According to ML-r2SCAN+rVV10, amorphous Ti<sub>0.4</sub>P<sub>0.38</sub>Zn<sub>0.22</sub>O<sub>1.97</sub> (remark: a learned potential made the glass) has a mass density of 3.49 g/cm3. At the ML-r2SCAN and r2SCAN+rVV10 level, Li2HgI4 in P-42m shows an ε<sub>s</sub> of 7.4. At the ML-r2SCAN level, Ca2 Cd1 Hg3 O6 in No. 193 shows a predicted energy gap of 2.12 eV. According to ML-r2SCAN+rVV10, amorphous Ti<sub>0.38</sub>Ta<sub>0.27</sub>Zr<sub>0.24</sub>Si<sub>0.11</sub>O<sub>2.14</sub> (remark: a learned potential made the glass) has a Young's modulus E of 106 GPa. According to ML-r2SCAN, amorphous Al88Mg12 oxynitride with 16% N (remark: a learned potential made the glass) has a static relative permittivity ε<sub>r</sub> of 8.9. At the ML-r2SCAN level, Au1 Rh1 Ta2 in No. 47 shows an orientation-averaged linear expansion coefficient α(300 K) of 8.0 ppm/K. According to ML-PBEsol, C2 Gd1 La2 O18 Ta4 in No. 10 has a G-modulus of 53 GPa. According to ML-r2SCAN with HSE06's shift, amorphous SiGeHfO<sub>x</sub> (Si:Ge:Hf = 66:23:11) (remark: a learned potential made the glass; this method failed a lab check) has a predicted Tauc gap energy E<sub>T</sub> of 6.02 eV.